Surrogate-model predictions:

the trirutile ZnSb₂O₆(101)/TiO₂(101) [I4₁/amd] heterojunction was studied in ML-r2SCAN+rVV10 with HSE06 band edges, where its VBO (ZnSb₂O₆ relative to TiO₂) equals -0.1 eV.